Rough figures, taken from calculations and perturbed at random.

In the case of an In0.375Ga0.625As0.6875Sb0.3125/In0.5Al0.5As0.9375Sb0.0625 heterostructure (substrate: InP(110)), the hole barrier from the first layer into the second from approximate HSE06+SOC is 0.44 eV.
Our approximate r2SCAN estimate of the transition level above valence band (-2/-3) for an oxygen divacancy in zircon-type ZrSiO4 is about 4.78 eV.
For the lowest energy found relative to the nearest pair (charge -2, 3.73 Å apart) for C on N's site next to Mg on Ga's site in wurtzite GaN (P63mc), the approximate r2SCAN value is about -0.64 eV.
We consider diffusion of interstitial As in rutile GeO2 (+5 charge state), for which the approximate r2SCAN upper bound on the migration barrier (in all three dimensions) is 1.84 eV.
Result for migration of the Ni_Zn–Va_Zn pair in wurtzite ZnO (-2 charge state, unpaired electrons: 2), approximate r2SCAN level, top of the highest hop in which the guest moves: about 0.8 eV.
What does approximate r2SCAN give for the vacancy formation energy of migration of the Si_Ru–Va_Ru pair in hcp Ru? about 2.89 eV.
System: a pair made of Ga replacing Ge and Ga replacing Ge in tetragonal GeO2; functional: approximate HSE06; binding energy (positive if they attract) (between neutral defects): about 0.4 eV.
In the case of an AlP0.75Sb0.25/Ge heterostructure (substrate: Ge(110)) (remark: this method failed a lab check: barrier for electrons), the electron barrier from the first layer into the second from approximate HSE06+SOC is about 0.29 eV.
Result for a pair made of N replacing O and a vacant O site in polar orthorhombic HfO2 (Pca21, No. 29) (remark: a level of N_O–v_O may be missing), approximate HSE06 level, metastable transition level below conduction band (-1/-2): 0.93 eV.
The approximate HSE06 data give the binding energy (positive if they attract) (between neutral defects) for a pair made of B replacing Si and interstitial O in zinc-blende SiGe (chemically ordered alloy) (remark: B_Si(-1) can rearrange into a lower defect) as about -0.02 eV.
For the binding energy (positive if they attract) (between neutral defects) for a pair made of N replacing O and N replacing O in monoclinic ZrO2 (P21/c, No. 14), the approximate HSE06 value is about 1.91 eV.
The approximate HSE06+SOC electron barrier from the first layer into the second for an In0.0625Ga0.9375As/Al0.625Ga0.375As heterostructure (substrate: GaAs(001)) is about 0.41 eV.
